Estimated by a model fitted to DFT

ThN(100) [Fm-3m]/ScF₃(100) [Pm-3m] junction by ML-estimated r2SCAN+rVV10 (remark: this method failed a lab check: work of separation) -> work of separation 0.95 J/m2
CsAu(110) [Pm-3m]/BaZnO₂(10-12) [P3₁21] junction by ML-estimated r2SCAN+rVV10 -> work of separation 0.77 J/m2
ZrGe₂(010) [Cmcm]/RuO₂(100) [P4₂/mnm] junction by ML-estimated r2SCAN+rVV10 -> work of separation 3.92 J/m2
Bi₂Te₂S(0001) [R-3m]/PbS(111) [Fm-3m] junction by ML-estimated r2SCAN+rVV10 -> work of separation 0.31 J/m2
P63/mmc Be(10-11) on P-31m SrSb2O6(11-20) by ML-estimated r2SCAN+rVV10 (remark: this method failed a lab check: work of separation) -> work of separation 3.32 J/m2
NbRu(101) [P4/mmm]/ZrRu(100) [Pm-3m] junction by ML-estimated r2SCAN+rVV10 -> work of separation 4.95 J/m2
LaSe(100) [Fm-3m]/TaO₂(100) [P4₂/mnm] junction by ML-estimated r2SCAN+rVV10 -> work of separation 1.12 J/m2
Sr(111)/rutile-structured IrO₂(100) interface by ML-estimated r2SCAN+rVV10 (remark: this method has passed no lab check, and failed one on pairs that react) -> work of separation 3.93 J/m2
Zr₅Ge₃(0001) [P6₃/mcm]/Al₂O₃(0001) [R-3c] junction by ML-estimated r2SCAN+rVV10 (remark: this method failed a lab check: work of separation) -> work of separation 2.6 J/m2
R-3m PdCoO2(01-15) on Pm-3m HoRh(110) by ML-estimated r2SCAN+rVV10 -> work of separation 3.41 J/m2
PbTe(100) [Fm-3m]/MgSb₂O₆(100) [P4₂/mnm] junction by ML-estimated r2SCAN+rVV10 -> work of separation 0.73 J/m2
Pb(111)/tungsten carbide-structured MoC(10−10) interface by ML-estimated r2SCAN+rVV10 (remark: this method has passed no lab check, and failed one on pairs that react) -> work of separation 1.61 J/m2
I4/mcm W2B(211) on P4/mmm FePd(101) by ML-estimated r2SCAN+rVV10 -> work of separation 4.39 J/m2
I41md NbAs(001) on Fm-3m RbI(100) by ML-estimated r2SCAN+rVV10 (remark: this method failed a lab check: work of separation) -> work of separation 0.66 J/m2
MoGe₂(101) [Pnma]/SrZn₂P₂(0001) [P-3m1] junction by ML-estimated r2SCAN+rVV10 (remark: this method failed a lab check: work of separation) -> work of separation 1.5 J/m2
Ti₃InN(111) [Pm-3m]/InP(110) [F-43m] junction by ML-estimated r2SCAN+rVV10 (remark: this method failed a lab check: work of separation) -> work of separation 2.35 J/m2
Ru₂Si(100) [Pnma]/YAg(110) [Pm-3m] junction by ML-estimated r2SCAN+rVV10 -> work of separation 3.83 J/m2
Fm-3m ZrC(100) on P6/mmm BaAg5(10-10) by ML-estimated r2SCAN+rVV10 -> work of separation 1.41 J/m2
Ti₃AlC(100) [Pm-3m]/Ge₂As₂Te₅(0001) [P-3m1] junction by ML-estimated r2SCAN+rVV10 (remark: this method failed a lab check: work of separation) -> work of separation 1.82 J/m2
W₂B(211) [I4/mcm]/ScPt₃(100) [Pm-3m] junction by ML-estimated r2SCAN+rVV10 -> work of separation 4.82 J/m2
I4/mmm NbGa3(001) on P4/mmm BaNb4O6(001) by ML-estimated r2SCAN+rVV10 -> work of separation 1.41 J/m2
FePt(100) [P4/mmm]/SrPd₂(111) [Fd-3m] junction by ML-estimated r2SCAN+rVV10 -> work of separation 2.28 J/m2
RuAl(111) [Pm-3m]/ThN(100) [Fm-3m] junction by ML-estimated r2SCAN+rVV10 -> work of separation 3.8 J/m2
WC(10-11) [P-6m2]/RbAu(110) [Pm-3m] junction by ML-estimated r2SCAN+rVV10 (remark: this method failed a lab check: work of separation) -> work of separation 1.35 J/m2
Fm-3m Ni(111) on Pnnm CaBr2(110) by ML-estimated r2SCAN+rVV10 (remark: this method failed a lab check: work of separation) -> work of separation 0.55 J/m2
HgPo(110) [Fm-3m]/SrBi₂O₄(100) [C2/m] junction by ML-estimated r2SCAN+rVV10 (remark: this method failed a lab check: work of separation) -> work of separation 0.4 J/m2
Mo(100) [Im-3m]/MgI₂(0001) [P-3m1] junction by ML-estimated r2SCAN+rVV10 (remark: this method failed a lab check: work of separation) -> work of separation 0.51 J/m2
Ge₄As₂Te₇(0001) [R-3m]/GdVO₄(100) [I4₁/amd] junction by ML-estimated r2SCAN+rVV10 -> work of separation 0.31 J/m2
Fm-3m PaAs(100) on R-3m TlErS2(0001) by ML-estimated r2SCAN+rVV10 (remark: this method failed a lab check: work of separation) -> work of separation 0.47 J/m2
CuAu(101)/rock salt-structured LiF(110) interface by ML-estimated r2SCAN+rVV10 (remark: this method failed a lab check: a work of adhesion's change between two substrates) -> work of separation 0.54 J/m2
TiSi₂(010) [Cmcm]/Pd₇Se₄(010) [P2₁2₁2] junction by ML-estimated r2SCAN+rVV10 -> work of separation 3.27 J/m2
Si₂N₂O(100) [Cmc2₁]/CaGeN₂(110) [I-42d] junction by ML-estimated r2SCAN+rVV10 -> work of separation 2.03 J/m2